Q: What does ML-r²SCAN give for a single S ↔ N site swap in tetragonal Ti11Mo3SN13 (space group P4/mmm, tetragonal) (charge: 0)?
A: The energy to exchange two nearby atoms is 1.53 eV.

Task: estimate the ML-r2SCAN with HSE06 band edges result for Zr on GaP(110) (remark: this method failed a lab check).
Answer: electron barrier 1.13 eV